| Crystal | Symmetry | Theory | CB spin-splitting coefficient α [eV Å] |
|---|---|---|---|
| Li₄MgCd₂Si₄Te₄Se₉ | Fmm2, no. 42 | ML-r²SCAN with spin–orbit coupling | 0.1248 |
| FeRuP4 | P2/m | ML-r²SCAN with spin–orbit coupling | 0.0000 |
| PdNpCl₆ | C2/m, no. 12 | ML-r²SCAN with spin–orbit coupling | 0.0000 |
| Rb₂CdCl₃F | P1̄, no. 2 | ML-r²SCAN with spin–orbit coupling | 0.0000 |